The following values are all machine-learning estimates of the named functional's results, rather than calculations or measurements. Some random noise has been added.

In the estimated r2SCAN+rVV10 description of a layer of Bi (0001) on a substrate of Ti-terminated Ti2AlN (0001) with a sheet density of 6.5e14 Mg atoms per cm² sandwiched between them (remark: this method has passed no lab check, and failed one on pairs that react), the interfacial work of separation (both surfaces relaxed, impurity retained by the one that binds it more strongly) is 2.0 J m-2.
For Pt3Si on SiGe (001) with P substituting for Si at the interface (remark: an idealized interface), the energy of segregation (dopant at the optimal interface site minus dopant in the semiconductor) expected from estimated r2SCAN is -1.3 eV.
Next is Al (001) on C49-structured TiSi2 (001) with C at 3.2 atoms per nm² where the two meet (remark: this method has passed no lab check, and failed one on pairs that react), where estimated r2SCAN+rVV10 puts the impurity-modified work of separation at about 2.2 J m-2.
For Wᵢ–Se_Si in zinc-blende Si₀.₅Ge₀.₅ (ordered mixed crystal), we find the estimated HSE06 binding energy of the complex (isolated defects minus complex) for neutral defects to be about 0.4 eV.
